Properties predicted by machine learning for possibly hypothetical materials (not calculations)

ML-r²SCAN with hybrid band edges run on film of a-Zr0.8Si0.2O2 on 1L WSe2 (remark: a learned potential made the glass; this method failed a lab check) finished: electron barrier = 1.12 eV
ML-r²SCAN with hybrid band edges run on film of a-Sr0.8Si0.2O1.2 on Si (remark: a learned potential made the glass; this method failed a lab check) finished: electron barrier = 1.38 eV
ML-r²SCAN with hybrid band edges run on film of a-Al0.9Zr0.1O1.13N0.28 on 4H-SiC (remark: a learned potential made the glass; this method failed a lab check) finished: electron barrier = 0.83 eV
ML-r²SCAN with hybrid band edges run on film of a-Ti0.6Zr0.4O2 on 1L MoS2 (remark: a learned potential made the glass; this method failed a lab check) finished: electron barrier = 0.85 eV
ML-r²SCAN with hybrid band edges run on film of a-Al2O3 on InGaAs2 (remark: a learned potential made the glass; this method failed a lab check) finished: electron barrier = 3.05 eV
ML-r²SCAN with hybrid band edges run on film of a-Pt0.8La0.2O1.1 on 1L MoSe2 (remark: a learned potential made the glass; this method failed a lab check) finished: electron barrier = 1.04 eV
ML-r²SCAN with hybrid band edges run on film of a-Er0.5Si0.5O1.27N0.32 on GaN (remark: a learned potential made the glass; this method failed a lab check; 4f levels left out) finished: electron barrier = 2.38 eV
ML-r²SCAN with hybrid band edges run on film of a-P0.9Sc0.1O2.4 on GaN (remark: a learned potential made the glass; this method failed a lab check) finished: electron barrier = 4.89 eV
ML-r²SCAN with hybrid band edges run on film of a-LuTaO4 on 4H-SiC (remark: a learned potential made the glass; this method failed a lab check) finished: electron barrier = 0.37 eV
ML-r²SCAN with hybrid band edges run on film of a-Si0.9Ga0.1O1.67N0.19 on InGaAs2 (remark: a learned potential made the glass; this method failed a lab check) finished: electron barrier = 4.12 eV
ML-r²SCAN with hybrid band edges run on film of a-GaSmO3 on Si (remark: a learned potential made the glass; this method failed a lab check; 4f levels left out) finished: electron barrier = 0.91 eV
ML-r²SCAN with hybrid band edges run on film of a-Ge0.6Al0.4O1.8 on GaN (remark: a learned potential made the glass; this method failed a lab check) finished: electron barrier = 1.61 eV
ML-r²SCAN with hybrid band edges run on film of a-Ti0.9Nb0.1Se1.25N0.53 on 4H-SiC (remark: a learned potential made the glass; this method failed a lab check) finished: electron barrier = -0.12 eV
ML-r²SCAN with hybrid band edges run on film of a-Nb0.9Ta0.1O2.5 on 4H-SiC (remark: a learned potential made the glass; this method failed a lab check) finished: electron barrier = -0.17 eV
ML-r²SCAN with hybrid band edges run on amorphous Ga0.9Be0.1O1.05N0.26 on Si (remark: a learned potential made the glass; this method failed a lab check) finished: electron barrier = -0.47 eV
ML-r²SCAN with hybrid band edges run on amorphous Hf0.8Mg0.2O1.8 on 4H-SiC (remark: a learned potential made the glass; this method failed a lab check) finished: electron barrier = 0.90 eV
ML-r²SCAN with hybrid band edges run on film of a-Zr0.9Zn0.1O1.9 on 4H-SiC (remark: a learned potential made the glass; this method failed a lab check) finished: electron barrier = 0.33 eV
ML-r²SCAN with hybrid band edges run on film of a-Nb0.8Al0.2O2.3 on 1L MoTe2 (remark: a learned potential made the glass; this method failed a lab check) finished: electron barrier = -0.10 eV
ML-r²SCAN with hybrid band edges run on film of a-Tb0.6Mg0.4O1.11N0.12 on Si (remark: a learned potential made the glass; this method failed a lab check; 4f levels left out) finished: electron barrier = 1.39 eV
ML-r²SCAN with hybrid band edges run on film of a-Si0.6Dy0.4O1.8 on 4H-SiC (remark: a learned potential made the glass; this method failed a lab check; 4f levels left out) finished: electron barrier = 1.85 eV
ML-r²SCAN with hybrid band edges run on film of a-Sc0.7Ca0.3O1.35 on SiGe (remark: a learned potential made the glass; this method failed a lab check) finished: electron barrier = 2.11 eV
ML-r²SCAN with hybrid band edges run on amorphous Tm2O3 on InP (remark: a learned potential made the glass; this method failed a lab check; 4f levels left out) finished: electron barrier = 2.33 eV
ML-r²SCAN with hybrid band edges run on film of a-Mg2In2O5 on InGaAs2 (remark: a learned potential made the glass; this method failed a lab check) finished: electron barrier = 0.35 eV
ML-r²SCAN with hybrid band edges run on film of a-Sn0.8Zr0.2O2 on Si (remark: a learned potential made the glass; this method failed a lab check) finished: electron barrier = -0.92 eV